crystal	symmetry	case	method	remark	result
trigonal GaCr3S6	P3m1, no. 156	-	ML-HSE06	-	predicted energy band gap 1.63 eV
monoclinic BaCuCrS3	P21/m, no. 11	(001)-oriented surface	ML-RPBE	-	CO adsorption energy (RPBE) -0.55 eV
TiRh3 on AlP(110)	-	-	ML-r2SCAN with HSE06 band edges	this method failed a lab check	ΦBn 0.76 eV
Pd2Ge/InAlP2(001) Schottky junction	-	-	ML-r2SCAN with HSE06 band edges	this method failed a lab check	ΦBn 1.26 eV